formula	method	remark	n-type barrier height [eV]
Ni3B(001) on top of In2Si2O7(110)	ML-r²SCAN+rVV10 with HSE06 band edges	this method failed a lab check	0.85